formula; space group; case; functional; γ_surf [J/m2]
CsCu3Se2; C2/m; (001) surface; ML-r2SCAN; 0.3
Ag2SnP2O7; P-1; (01-1) surface; ML-r2SCAN; 0.3
YSc₄Zn₁₃Co₄Ir(110) slab; P4/nbm, #125; -; ML-r2SCAN; 1.5
CaY2Ag2O5; Immm; (001) surface; ML-r2SCAN; 1.0